In place of calculations or measurements, all entries below give a machine-learned model's estimate of what the named method would yield. Some random noise has been added.

Based on ML-HSE, the binding energy (positive if they attract) (between neutral defects) for a vacancy of Zr next to Sn on Zr's site in ZrSiO4 (I41/amd) is estimated at about 0.0 eV.
The ML-r²SCAN interfacial segregation energy for interstitial Ti at the boundary between silicon(100) and a film of amorphous Hf₀.₅Zr₀.₅O₁.₄₅N₀.₃₆ (remark: an idealized interface; a learned potential made the glass) is -2.9 eV.
Note on Te at a site normally held by Si at an interface site in the Sc₃Si₅/silicon(100) stack (remark: an idealized interface): interface segregation energy (referenced to the dopant inside the semiconductor, negative if the best interface site attracts it) with ML-r²SCAN is about -2.85 eV.
The ML-HSE result for the binding energy (positive if they attract) (between neutral defects) of Au on Si's site next to interstitial Al in zinc-blende SiGe (F-43m, an ordered alloy) is 2.6 eV.
Q: What is the ML-HSE binding energy (positive if they attract) (between neutral defects) for the O_Ge-F_i associate in zinc blende Si0.5Ge0.5 (F-43m, no. 216, compositionally ordered alloy)? A: 2.3 eV.
The Eb (positive means attraction) for neutral defects for the Ru(Ge)–Y(Si) center in zinc blende Si0.5Ge0.5 (ordered arrangement of the alloy atoms), according to ML-HSE, is about 1.6 eV.
Evaluating the complex binding energy for neutral pair from neutral constituents (energy cost of separating the pair) for an interstitial Hf atom paired with a Bi-for-As substitution in zincblende boron arsenide with ML-HSE gives 0.6 eV.
When substitutional chlorine neighboring vanadium in an interstitial position in silicon-I is treated with ML-HSE, the pair binding energy (neutral defects, positive means attraction) is 2.3 eV.
For reference, the ML-r²SCAN bulk-to-interface segregation energy for the Pt₂Ge/silicon(100) interface with Nb at an interstitial site (remark: an idealized interface) is about -2.81 eV.
The ML-r²SCAN value of the relaxed film-substrate work of separation for silver(001) on rutile-type germanium dioxide (100) with a sheet density of 9.2e14 C atoms per cm² where the two meet (remark: not checked against measurements) is 0.1 J/m².
We report the ML-r²SCAN dopant segregation energy (best interface site relative to the semiconductor interior, negative if the interface is preferred) for a substitutional Ge atom at the interface that silicon(100) forms with HfZn₂ (remark: an idealized interface) as -0.20 eV.
The ML-HSE number for the binding energy (positive if they attract) (between neutral defects) of the Cr–Hf complex (Cr_Si–Hf_i) in Si (elemental silicon) is 2.56 eV.
With ML-HSE, the E$_b$ (positive = bound) for neutral pair from neutral constituents for the copper-chromium pair ($\mathrm{Cu_{Ge}}$–$\mathrm{Cr_{i}}$) in tetragonal germanium dioxide is 5.11 eV.
